Rough figures, taken from calculations and perturbed at random.

Using approximate DFT-HSE06, we find that the segregation energy from bulk In0.5Al0.5As for substitutional C on the As site at the In0.5Al0.5As/In0.5Ga0.5As(001) interface (areal density 1.44 × 10¹⁴ cm⁻²) is about -0.06 eV.
Evaluating the segregation energy from bulk GaAs for beryllium substituted for gallium or indium at the interface between In0.5Ga0.5P and the GaAs(001) substrate (areal density 0.78 × 10¹⁴ cm⁻²) with approximate DFT-r2SCAN gives about 0.06 eV.
We consider the Cu interstitial at the interface between Si0.5Ge0.5 and the Si(110) substrate (areal density 0.6 × 10¹⁴ cm⁻²) (remark: the alloy is an ordered stand-in), for which the approximate DFT-r2SCAN segregation energy from bulk Si is about 0.0 eV.
With approximate DFT-r2SCAN, the segregation energy from bulk In0.5Ga0.5P for oxygen substituted for arsenic or phosphorus at the interface between In0.5Ga0.5P and the GaAs(001) substrate (areal density 0.78 × 10¹⁴ cm⁻²) is about 0.1 eV.
For the segregation energy from bulk Al0.25Ga0.75N for Be in place of Al or Ga at the interface of Al0.25Ga0.75N on GaN(0001) (2.85×10¹⁴ per cm²), the approximate DFT-r2SCAN value is about -0.09 eV.
The approximate DFT-r2SCAN prediction for the segregation energy from bulk Si of the Ge/Si(110) heterostructure with an interfacial Ge or Si atom replaced by Sb (areal density 0.8 × 10¹⁴ cm⁻²) is 0.0 eV.
The predicted segregation energy from bulk In0.5Al0.5As for zinc substituted for aluminum or indium at the interface between In0.5Al0.5As and the InP(001) substrate (areal density 0.72 × 10¹⁴ cm⁻²), using approximate DFT-r2SCAN, is about -0.01 eV.
Checked the approximate DFT-r2SCAN segregation energy from bulk Ge for the Ge/Si(111) heterostructure with an interfacial Ge or Si atom replaced by Sb (areal density 1.95 × 10¹⁴ cm⁻²) and got -0.3 eV.
Result for substitutional S on the As site at the Al0.5Ga0.5As/GaAs(001) interface (areal density 0.78 × 10¹⁴ cm⁻²), approximate DFT-r2SCAN level, segregation energy from bulk Al0.5Ga0.5As: about 0.02 eV.
